Surrogate-model predictions for possibly hypothetical materials.

With ML-r2SCAN meta-GGA, we obtain for PbW6S8 (R-3) a reflectance at the dip of 39 %. Calculations on Cu6GaGe (Pmm2, No. 25) with ML-r2SCAN meta-GGA yield a reflectance at the dip of 41 %.